Values estimated by a neural network for real and hypothetical materials (not first-principles results):

amorphous zirconium-tellurium-selenium (21 at.% Zr, 37 at.% Te and 42 at.% Se) by ML-r2SCAN+rVV10 (remark: a learned potential made the glass) => per-atom formation energy -0.55 eV per atom
a-Al20.4B11.2Ga8.4O60 by ML-r2SCAN+rVV10 (remark: a learned potential made the glass) => density ρ 3.31 g/cm³
CeMg2Zr4N8 [P1] by ML-DFT (r2SCAN) => effective mass of electrons 3.2 mₑ
rhombohedral Ca2AsI(10-11)/cubic SrZrO3(100) stack by ML-r2SCAN+rVV10 with HSE06 band edges => hole barrier from the film into the substrate 2.71 eV
amorphous Si57Al23Ta15Y5 oxynitride with 13% N by an ML model of a learned potential => density ρ 3.46 g/cm³
Li2MnV(PO4)2(11-2) [P21/m], from the bulk band edges by ML-r2SCAN+U => IP 4.50 eV
junction between ZnxCd1−xSe (x = 0.375) and In0.875Al0.125As0.625P0.375, coherently strained to (001)-oriented InP by ML-HSE06+SOC (remark: this method failed a lab check) => hole barrier from the first layer into the second layer -0.64 eV
CePt8(01-12) [R-3m] by ML-DFT (r2SCAN) => surface formation energy 1.58 J/m2